Neither calculated nor measured, every value below is a machine-learned model's estimate of what the named method would find. Some random noise has been added.

Question: For the O-on-Ge substitution as a nearest neighbour of a single In atom replacing Ge in SiGe (F-43m), what is the defect binding energy (pair and separate parts all uncharged, positive means bound) in ML-estimated HSE06? Answer: about 0.8 eV.
ML-estimated HSE06 predicts the neutral-state binding energy for the 1NN complex of Zr substituting for Ge with a single Pt interstitial in SiGe to be about 2.9 eV.
The entry for the nearest-neighbour pair of the Cu_i defect and the W_Ge substitutional defect in SiGe, ordered as zinc blende (the real alloy is random) records the ML-estimated HSE06 neutral-state binding energy as about 2.6 eV.
The ML-estimated HSE06 result for the pair binding energy of a defect pair in SiGe (F-43m) with Au at a site normally held by Ge next to the W-on-Ge substitution (remark: all defects neutral) is 0.48 eV.
Applied to a single vanadium atom replacing Si and a single Sc interstitial side by side in SiGe (F-43m), ML-estimated HSE06 gives the binding energy (cost of moving the two defects far apart, all species neutral) as about 1.6 eV.
The table lists the ML-estimated HSE06 complex binding energy (sum of the two neutral formation energies minus that of the neutral pair) for a complex of the Te-on-Si substitution and Sn on the Si sublattice at nearest-neighbour separation in silicon as about 0.9 eV.
We report the ML-estimated HSE06 pairwise binding energy for substitutional Ta as a nearest neighbour of a single F atom replacing Ge in Ge (remark: all defects neutral) as 2.1 eV.
The ML-estimated HSE06 prediction for the complex binding energy (sum of the two neutral formation energies minus that of the neutral pair) of one Li atom in place of a host Si atom adjacent to a single In atom replacing Si in SiGe (F-43m) is 0.1 eV.
With the ML-estimated HSE06 functional, the neutral complex binding energy for a defect pair in Si with the S interstitial next to a single Cl interstitial works out to about 0.35 eV.
Within the ML-estimated HSE06 approximation, the pair binding energy for the nearest-neighbour configuration of the Al_Si substitutional defect and O at an interstitial site in silicon (remark: all defects neutral) takes the value about 0.02 eV.
The binding energy (drop in energy from two distant neutral defects to one neutral pair) obtained with ML-estimated HSE06 for H occupying one Si site in the first coordination shell of W at a site normally held by Si in Si is 2.63 eV.
For the Au_Ge substitutional defect directly beside the Ge monovacancy in SiGe, the association energy (energy released on pairing, with all species neutral) at the ML-estimated HSE06 level of theory is about 1.4 eV.
